ML-r2SCAN and r2SCAN+rVV10 predicts that PdSb2F12 (P-1) has an electronic dielectric constant of 2.39.
ML-HSE06 predicts that AlZn3Co2F13 (C2/c) has an electronic dielectric constant of 2.20.
ML-HSE06 predicts that MnBC5O5Cl2 (Cmcm) has an electronic dielectric constant of 2.48.
ML-HSE06 predicts that the strontium zinc oxide SrZnO2 (R-3m) has an electronic dielectric constant of 2.96.
ML-r2SCAN+U and HSE06 gives BaBeGeO4 (P31c) an electronic dielectric constant of 3.03.
ML-HSE06 predicts that Sb3P2F15 (P1) has an electronic dielectric constant of 2.37.
ML-HSE06, on the structure from r2SCAN+U gives SrGeV2O8 (P-3) an electronic dielectric constant of 3.43.
ML-HSE06 gives Na7Zn8AgAs6P2 (Amm2) an electronic dielectric constant of 9.2.
ML-HSE06 gives the potassium yttrium fluoride KY3F10 (Fm-3m) an electronic dielectric constant of 2.26.
ML-HSE06 gives Rb2Na2TeS (P4mm) an electronic dielectric constant of 3.62.
ML-r2SCAN and HSE06 predicts that the gadolinium zinc gallium sulfide Gd3ZnGaS7 (P-6) has an electronic dielectric constant of 6.25.
ML-HSE06 predicts that Sr2CaWO6 (Fm-3m) has an electronic dielectric constant of 3.79.